Rough figures, taken from calculations and perturbed at random

According to approximate HSE06 hybrid DFT, Mn on Ga's site next to a vacancy of Ga in wurtzite GaN (P63mc) has a binding energy E$_b$ for (Mn$_{\mathrm{Ga}}$-V$_{\mathrm{Ga}}$)[0] from Mn$_{\mathrm{Ga}}$[0] + V$_{\mathrm{Ga}}$[0] (energy released on pairing) of 0.36 eV.